ML-r2SCAN+rVV10 with HSE06 band edges predicts that ML zirconium triselenide/rhodium(111) (remark: this method failed a lab check) has an electron barrier height of 0.3 eV.
ML-r2SCAN+rVV10 with HSE06 band edges gives ML MoSi2N4/silver(100) (remark: this method failed a lab check) an electron barrier height of 0.1 eV.
ML-r2SCAN+rVV10 with HSE06 band edges predicts that ML h-BN/ruthenium(0001) (remark: this method failed a lab check) has an electron barrier height of 2.9 eV.
ML-r2SCAN+rVV10 with HSE06 band edges gives ML tungsten disulfide/nickel disilicide (110) (remark: this method failed a lab check) an electron barrier height of 1.0 eV.